Learned estimates of DFT results (not calculations):

compound & symmetry & functional & result \\
\hline
Fe₃P₂S₁₁H₃ & Pbcn & ML-r2SCAN+U & shear modulus 14 GPa \\
Sc in an hcp Co matrix (T = 700 K) & - & ML-DFT-r2SCAN & intergranular segregation free energy -0.7 eV \\